Surrogate-model predictions

1. orthorhombic titanium digermanide (010) covered by cubic FeNi3 (111): ML-predicted r2SCAN+rVV10 work of separation 3.4 J/m²
2. tetragonal molybdenum dioxide (101) covered by cubic YZn (111): ML-predicted r2SCAN+rVV10 work of separation 3 J/m²
3. orthorhombic niobium monoboride (010) covered by hexagonal LaZn5 (11-21): ML-predicted r2SCAN+rVV10 work of separation 3.4 J/m²
4. cubic LuMg (110) covered by hexagonal ruthenium (10-10): ML-predicted r2SCAN+rVV10 work of separation 4.3 J/m²
5. β-Co (100) covered by tetragonal diiron boride (101): ML-predicted r2SCAN+rVV10 work of separation 4.8 J/m²
6. Fd-3m MgCu2(100) on R-3m Pt3Te4(0001): ML-predicted r2SCAN+rVV10 work of separation 1.3 J/m²
7. hexagonal tungsten carbide (11-20) covered by tetragonal pentatantalum trisilicide (110): ML-predicted r2SCAN+rVV10 work of separation 4.8 J/m²
8. cubic potassium chloride (100) covered by half-Heusler yttrium platinum antimonide (100): ML-predicted r2SCAN+rVV10 work of separation 0.6 J/m²
9. monoclinic tantalum diantimonide (20-1) covered by hexagonal niobium nitride (10-10): ML-predicted r2SCAN+rVV10 work of separation 1.1 J/m²
10. vanadium (110)/Nb-terminated niobium diboride (0001) interface: ML-predicted r2SCAN+rVV10 (remark: this method has passed no lab check, and failed one on pairs that react) work of separation 5.4 J/m²
11. P42/mnm MoO2(100) on P4/nmm ThOSe(001): ML-predicted r2SCAN+rVV10 (remark: this method failed a lab check: work of separation) work of separation 0.3 J/m²
12. hexagonal magnesium (0001) covered by MgCu2-type YPt2 (111): ML-predicted r2SCAN+rVV10 work of separation 3 J/m²
13. bismuth (0001)/TiO2-terminated barium titanate (001) interface: ML-predicted r2SCAN+rVV10 (remark: this method failed a lab check: a work of adhesion's change between two substrates) work of separation 0.5 J/m²
14. orthorhombic hafnium monosilicide (001) covered by orthorhombic ZrPtGe (001): ML-predicted r2SCAN+rVV10 work of separation 3.3 J/m²
15. cubic lithium sulfide (111) covered by tetragonal Nb4O5 (201): ML-predicted r2SCAN+rVV10 (remark: this method failed a lab check: work of separation) work of separation 0.9 J/m²
16. orthorhombic chrome carbide (101) covered by hexagonal AuSn (10-10): ML-predicted r2SCAN+rVV10 work of separation 2.3 J/m²
17. CuZn (110)/calcium oxide (001) interface: ML-predicted r2SCAN+rVV10 (remark: this method failed a lab check: a work of adhesion's change between two substrates) work of separation 0.9 J/m²
18. orthorhombic dinickel silicide (001) covered by CaF2-type nickel disilicide (111): ML-predicted r2SCAN+rVV10 work of separation 2.9 J/m²
19. orthorhombic Ru2Si (010) covered by face-centered cubic platinum (111): ML-predicted r2SCAN+rVV10 work of separation 4.5 J/m²
20. rhombohedral nickel subsulfide (01-12) covered by P-Ti3AlC (111): ML-predicted r2SCAN+rVV10 work of separation 3.6 J/m²
21. CrB-type tantalum monoboride (010) covered by tetragonal TaRu (101): ML-predicted r2SCAN+rVV10 work of separation 5.5 J/m²
22. P63/mcm Hf5Si3(0001) on Cmcm BaZnOS(011): ML-predicted r2SCAN+rVV10 (remark: this method failed a lab check: work of separation) work of separation 2 J/m²
23. zinc (0001)/lithium phosphate (110) interface: ML-predicted r2SCAN+rVV10 (remark: this method failed a lab check: a work of adhesion's change between two substrates) work of separation 0.4 J/m²
24. C54 RuAl2 (001) covered by γ-KNO3 (11-20): ML-predicted r2SCAN+rVV10 work of separation 0.8 J/m²
25. trigonal Ni2In3 (10-10) covered by ε-Ni3N (0001): ML-predicted r2SCAN+rVV10 work of separation 3.3 J/m²
26. Fm-3m VH2(111) on Pm-3m RuAl(100): ML-predicted r2SCAN+rVV10 work of separation 4.4 J/m²
27. cubic carbon (110) covered by rhombohedral Pt2Te3 (0001): ML-predicted r2SCAN+rVV10 (remark: this method failed a lab check: work of separation) work of separation 1.6 J/m²
28. monoclinic barium bismuthate (111) covered by monoclinic Nb2Se3 (10-1): ML-predicted r2SCAN+rVV10 (remark: this method failed a lab check: work of separation) work of separation 1.3 J/m²
29. tetragonal Zr2Ni (101) covered by tetragonal CuAu (101): ML-predicted r2SCAN+rVV10 work of separation 3.6 J/m²
30. Pm-3m VTc(100) on Ccce AuSn4(010): ML-predicted r2SCAN+rVV10 work of separation 3.4 J/m²
31. tetragonal platinum(II) sulfide (100) covered by tetragonal CuAu (110): ML-predicted r2SCAN+rVV10 (remark: this method failed a lab check: work of separation) work of separation 2.1 J/m²
32. Fm-3m KH(100) on P42/mnm SnO2(100): ML-predicted r2SCAN+rVV10 work of separation 0.6 J/m²